# Machine-learning estimates for materials that may not exist

NaCl (110) [Fm-3m]/Si (100) [Fd-3m] interface by ML-r²SCAN+rVV10 (remark: this method failed a lab check) -> work of interfacial separation 0.51 J m-2
(100) Cu10Sc2Zr3Te6Se6 surface [Cmmm] by an ML model of the study of adsorption in HSE06+D4 (starting from r²SCAN+rVV10's structures) -> O adsorption energy (HSE06+D4) 0.13 eV